Learned estimates of DFT results for known or invented materials

With ML-DFT-r2SCAN, we obtain for the Fe–Sb antisite pair in La₂Fe₂Sb (lanthanum iron antimonide) (space group P4₂/mnm, no. 136) (charge: 0) a swap energy ΔE_swap for two nearby atoms of 1.99 eV.
With ML-DFT-r2SCAN, we obtain for the Ac–Te antisite pair in PaAcTe (protactinium actinium telluride) (space group P4/nmm, no. 129) (charge: 0) a swap energy ΔE_swap for two nearby atoms of 2.84 eV.